Rough figures, taken from calculations and perturbed at random.

The approximate r2SCAN meta-GGA segregation energy (from the interior of Al0.5Ga0.5As) for carbon substituted for arsenic at the interface of Al0.5Ga0.5As grown on GaAs(001) (2D concentration of 1.56×10¹⁴ atoms per cm²) is about -0.14 eV.
The short answer is that the approximate HSE06 hybrid DFT segregation energy (from the interior of Si0.75Ge0.25) for Te in place of Ge or Si at the interface of Si0.75Ge0.25 on Si(001) (1.69×10¹⁴ per cm²) (remark: the alloy is an ordered stand-in) is -0.01 eV.
We report the approximate HSE06 hybrid DFT segregation energy (from the interior of GaSb) for cadmium substituted for gallium at the interface of InAs grown on GaSb(001) (2D concentration of 1.33×10¹⁴ atoms per cm²) as -0.04 eV.
With approximate r2SCAN meta-GGA, the segregation energy (from the interior of Si0.5Ge0.5) for H as an interstitial at the interface of Si0.5Ge0.5 on Si(110) (0.6×10¹⁴ per cm²) (remark: the alloy is an ordered stand-in) is -0.03 eV.
Q: What is the approximate r2SCAN meta-GGA segregation energy (from the interior of Si0.5Ge0.5) for an interstitial O atom at the Si0.5Ge0.5-on-Ge(001) interface (2D concentration of 0.78×10¹⁴ atoms per cm²) (remark: the alloy is an ordered stand-in)? A: about -0.01 eV.
Checked the approximate r2SCAN meta-GGA segregation energy (from the interior of Si) for Sb_Si at the GaP/Si(001) heterointerface (2D concentration of 1.69×10¹⁴ atoms per cm²) and got about -0.01 eV.
What does approximate HSE06 hybrid DFT give for the segregation energy (from the interior of Ge) of Al_Ge at the GaAs/Ge(001) heterointerface (2D concentration of 1.55×10¹⁴ atoms per cm²)? -0.7 eV.
Question: For substitutional S on the As or P site at the In0.5Ga0.5P/GaAs(001) heterointerface (2D concentration of 1.56×10¹⁴ atoms per cm²), what is the segregation energy (from the interior of GaAs) in approximate HSE06 hybrid DFT? Answer: -0.21 eV.
Our approximate r2SCAN meta-GGA estimate of the segregation energy (from the interior of Si) for substitutional N on Ge or Si sites at the Si0.75Ge0.25/Si(110) interface (2D concentration of 1.19×10¹⁴ atoms per cm²) (remark: another sort of site lies lower; the alloy is an ordered stand-in) is about -0.1 eV.
Approximate HSE06 hybrid DFT predicts the segregation energy (from the interior of GaAs) for tellurium substituted for arsenic at the interface of Al0.5Ga0.5As grown on GaAs(001) (2D concentration of 1.56×10¹⁴ atoms per cm²) to be 0.00 eV.
With exchange and correlation described by approximate r2SCAN meta-GGA, the segregation energy (from the interior of Al0.25Ga0.75As) for substitutional Cd on the Al or Ga site at the Al0.25Ga0.75As/GaAs(001) heterointerface (2D concentration of 1.56×10¹⁴ atoms per cm²) is about 0.00 eV.
The approximate HSE06 hybrid DFT functional places the segregation energy (from the interior of Si0.5Ge0.5) for substitutional C on Ge or Si sites at the Si0.5Ge0.5/Si(001) interface (2D concentration of 1.69×10¹⁴ atoms per cm²) (remark: the alloy is an ordered stand-in) at about -0.21 eV.
In the case of F as an interstitial at the interface of In0.5Al0.5As on In0.5Ga0.5As(001) (1.44×10¹⁴ per cm²), the segregation energy (from the interior of In0.5Ga0.5As) from approximate r2SCAN meta-GGA is -0.63 eV.
Within the approximate r2SCAN meta-GGA approximation, the segregation energy (from the interior of In0.5Ga0.5P) for substitutional Be on the Ga or In site at the In0.5Ga0.5P/GaAs(001) heterointerface (2D concentration of 1.56×10¹⁴ atoms per cm²) takes the value about -0.19 eV.
